Approximate values from a learned model for materials that may not exist:

We ran ML-hybrid DFT (HSE06) on the (10-11) surface of RbLaSe2 (R-3m) (from the bulk band edges) and found that its ionization potential (IP) is 4.95 eV.
We ran ML-r2SCAN+rVV10 on a (101)-oriented Li2SmCl5 surface (Pnma, No. 62) (remark: 4f levels left out) and found that its ionization potential (IP) is 7.66 eV.